formula; symmetry; case; theory; γ_surf [J m-2]
La2Mg3N4 (116) surface; I4/mmm; -; ML-LDA; 1.14
UTmC2 (10-14) surface; P6_3/mmc; -; ML-r2SCAN; 1.63
Lu3Ag4Pd4Pb5 (021) surface; Cmmm; -; ML-r2SCAN+rVV10; 1.03
Hf3In (212) surface; P4/mmm; -; ML-r2SCAN+rVV10; 2.06
ZrOsSn (10-11) surface; P-62m; -; ML-r2SCAN; 1.65
CuHgBeAlTe4; I-4; (100) surface; ML-r2SCAN; 0.47
NbFeB3 (112) surface; Cmcm; -; ML-r2SCAN; 2.33
In3GaAs4 (221) surface; P-43m; -; ML-r2SCAN+rVV10; 0.86
BaCoNi (011) surface; Imma; -; ML-r2SCAN; 0.46
Nb8C (010) surface; Pmn2_1; -; ML-r2SCAN; 2.42
Tl3ZrS2 (10-17) surface; R3m; -; ML-r2SCAN+rVV10; 0.46
Fr6YPb5Br18 (101) surface; P-1; -; ML-r2SCAN+rVV10; 0.21